A fitted model's guesses for known or invented materials

ML-DFT (r2SCAN) run on SiNi3Ge2Ru3 in C2/c finished: modulus of elasticity in tension = 228 GPa